Approximate values from a learned model for possibly hypothetical materials

At the ML-r²SCAN level, monoclinic Ba4Sn11Zr4 (space group Pm, monoclinic) shows an average phonon frequency ⟨ω⟩ of 109 cm-1.
At the ML-r²SCAN+rVV10 level, monoclinic ScSrTe4Y (space group P2/m, monoclinic) shows an average phonon frequency ⟨ω⟩ of 115 cm-1.
According to ML-r²SCAN, trigonal F6GeMn (space group P-31c, trigonal) has an average phonon frequency ⟨ω⟩ of 309 cm-1.
At the ML-r²SCAN level, triclinic ordered AlCu2SnTe0.5Se2S1.5 (space group P-1, triclinic) shows an average phonon frequency ⟨ω⟩ of 169 cm-1.
At the ML-r²SCAN level, rhombohedral LaO3Y (space group R-3, rhombohedral) shows an average phonon frequency ⟨ω⟩ of 277 cm-1.
At the ML-r²SCAN+U level, orthorhombic MoO7RbRe (space group Cmc2_1, orthorhombic) shows an average phonon frequency ⟨ω⟩ of 376 cm-1.
At the ML-r²SCAN+rVV10 level, monoclinic C6H2NF5 (space group Cc, monoclinic) shows an average phonon frequency ⟨ω⟩ of 819 cm-1.
At the ML-r²SCAN level, tetragonal F4LuNa (space group I4_1/a, tetragonal) shows an average phonon frequency ⟨ω⟩ of 249 cm-1.
At the ML-r²SCAN level, trigonal CaO9Ra3Ta2 (space group P-3m1, trigonal) shows an average phonon frequency ⟨ω⟩ of 288 cm-1.
According to ML-r²SCAN+U, hexagonal HfMn3O8 (space group P6_3mc, hexagonal) has an average phonon frequency ⟨ω⟩ of 424 cm-1.
According to ML-r²SCAN+rVV10, orthorhombic PtSe2Sr3 (space group Immm, orthorhombic) has an average phonon frequency ⟨ω⟩ of 108 cm-1.
According to ML-r²SCAN, monoclinic CdCu2S2Se2Sn (space group C2, monoclinic) has an average phonon frequency ⟨ω⟩ of 159 cm-1.
According to ML-r²SCAN, cubic Al3N4Tl (space group Fm-3m, cubic) has an average phonon frequency ⟨ω⟩ of 416 cm-1.
At the ML-r²SCAN level, hexagonal B2Mo (space group P6/mmm, hexagonal) shows an average phonon frequency ⟨ω⟩ of 466 cm-1.
According to ML-r²SCAN, monoclinic Ag3HfMg2O6 (space group C2/m, monoclinic) has an average phonon frequency ⟨ω⟩ of 309 cm-1.
According to ML-r²SCAN, trigonal BaPd2 (space group P-3, trigonal) has an average phonon frequency ⟨ω⟩ of 94 cm-1.